Estimates from a network trained on simulations for known or invented materials (not calculations)

orthorhombic Lu$_{2}$WO$_{6}$ (lutetium tungsten oxide) in No. 19, substitutional Hf impurity at the W site (Hf$_{\mathrm{W}}$), defect formation energy minimized over growth conditions
functional: ML-r2SCAN with HSE06 band edges
remark: further charges may be stable
ΔE$_{f}$(q = -1) with the Fermi energy at the VBM: 4.5 eV

Mn3WO6 in R-3
functional: ML-r2SCANh
lowest energy among non-FM spin configurations, referenced to FM: -25 meV per magnetic atom

orthorhombic stannous fluoride in No. 19
functional: ML-r2SCAN+rVV10 and r2SCAN
highest thickness coupling coefficient k_t²: 0.7 %

In4GeBiAs2 in Pmm2
functional: ML-r²SCAN
DOS at E$_{F}$: 0.24 per eV per atom

monoclinic SrPbO$_{5}$ (strontium lead oxide) in No. 15
functional: ML-r²SCAN
specific isochoric heat capacity c$_{v}$ at T = 298 K: 0.37 J g⁻¹ K⁻¹

rhombohedral Bi$_{6}$TeO$_{12}$ in No. 148, substitutional F impurity at the O site (F$_{\mathrm{O}}$), defect formation energy minimized over growth conditions
functional: ML-r2SCAN+rVV10 with HSE06 band edges
remark: further charges may be stable
ΔE$_{f}$(q = +1) with the Fermi energy at the VBM: -1.4 eV

Mg14Zn2InCo2Ni in Immm
functional: ML-r²SCAN
J$_{s}$: 0.02 T

orthorhombic Sr-Rh-Al compound SrRh$_{2}$Al$_{5}$ in No. 71
functional: ML-r²SCAN
root-mean-square Fermi velocity: 6.2 ×10⁵ m/s